Estimates for ideal, clean interfaces

Fm-3m PtIn2(111) on P63/mcm Sc5Ge3(0001) | ML-predicted r2SCAN+rVV10 | W$_{sep}$ 2.69 J/m²
cubic V(110) on a tetragonal Nb$_{5}$Te$_{4}$(100) substrate | ML-predicted r2SCAN+rVV10 | W$_{sep}$ 2.2 J/m²
P4/mmm MnAl(001) on Fm-3m TaC(100) | ML-predicted r2SCAN+rVV10 | W$_{sep}$ 3.08 J/m²
hexagonal Nb$_{3}$S$_{4}$(10$\bar{1}$0) on a tetragonal Sn(100) substrate | ML-predicted r2SCAN+rVV10 | W$_{sep}$ 1.45 J/m²
tetragonal FePt(001) on a W(110) (Im$\bar{3}$m) substrate | ML-predicted r2SCAN+rVV10 | W$_{sep}$ 5.71 J/m²
Ru(0001) on top of Sn-terminated Ti$_{2}$SnC(0001) | ML-predicted r2SCAN+rVV10 (remark: this method has passed no lab check, and failed one on pairs that react) | W$_{sep}$ 3.88 J/m²
hexagonal V$_{2}$AlC(10$\bar{1}$0) on a hexagonal MoS$_{2}$(0001) substrate | ML-predicted r2SCAN+rVV10 (remark: this method failed a lab check: work of separation) | W$_{sep}$ 0.76 J/m²
orthorhombic Ir$_{2}$Si(001) on a cubic Co(111) substrate | ML-predicted r2SCAN+rVV10 | W$_{sep}$ 3.76 J/m²
hexagonal SrPd$_{5}$(0001) on a tetragonal MnIr(101) substrate | ML-predicted r2SCAN+rVV10 | W$_{sep}$ 4.13 J/m²
cubic ZrC(100) on a hexagonal Ti$_{3}$Se$_{4}$(10$\bar{1}$0) substrate | ML-predicted r2SCAN+rVV10 | W$_{sep}$ 1.52 J/m²
tetragonal NbP(101) on a cubic ZnTe(110) substrate | ML-predicted r2SCAN+rVV10 (remark: this method failed a lab check: work of separation) | W$_{sep}$ 1.42 J/m²
Pm-3m LaPb3(110) on Fm-3m Co2FeAl(110) | ML-predicted r2SCAN+rVV10 | W$_{sep}$ 2.19 J/m²
cubic Mo$_{3}$Si(100) on a hexagonal Pm(0001) substrate | ML-predicted r2SCAN+rVV10 | W$_{sep}$ 3.13 J/m²
CuAu(101) on top of Hf-terminated SrHfO$_{3}$(010) | ML-predicted r2SCAN+rVV10 (remark: this method failed a lab check: a work of adhesion's change between two substrates) | W$_{sep}$ 1.11 J/m²
tetragonal HfO$_{2}$(101) on a trigonal MgI$_{2}$(0001) substrate | ML-predicted r2SCAN+rVV10 | W$_{sep}$ 0.29 J/m²
hexagonal Nb$_{3}$S$_{4}$(11$\bar{2}$0) on an orthorhombic PdSi(101) substrate | ML-predicted r2SCAN+rVV10 | W$_{sep}$ 1.28 J/m²
R-3m Bi(0001) on R-3m NaTmS2(10-14) | ML-predicted r2SCAN+rVV10 (remark: this method failed a lab check: work of separation) | W$_{sep}$ 0.36 J/m²
monoclinic Zn$_{2}$V$_{2}$O$_{7}$(021) on a cubic PbTe(100) substrate | ML-predicted r2SCAN+rVV10 | W$_{sep}$ 0.31 J/m²
cubic AuZn(110) on a trigonal Ni$_{2}$In$_{3}$(10$\bar{1}$0) substrate | ML-predicted r2SCAN+rVV10 | W$_{sep}$ 2.27 J/m²
Fm-3m Al(100) on I-42d ZnGeP2(110) | ML-predicted r2SCAN+rVV10 (remark: this method failed a lab check: work of separation) | W$_{sep}$ 1.28 J/m²
cubic Ir(100) on a cubic YAg(100) substrate | ML-predicted r2SCAN+rVV10 | W$_{sep}$ 5.11 J/m²
I4/mmm ZrH2(101) on Pm-3m ThRh3(100) | ML-predicted r2SCAN+rVV10 | W$_{sep}$ 4.09 J/m²
Co(0001) on top of TiC(001) | ML-predicted r2SCAN+rVV10 (remark: this method has passed no lab check, and failed one on pairs that react) | W$_{sep}$ 3.28 J/m²
orthorhombic AuSn$_{4}$(010) on an orthorhombic RuSb$_{2}$(101) substrate | ML-predicted r2SCAN+rVV10 (remark: this method failed a lab check: work of separation) | W$_{sep}$ 1.51 J/m²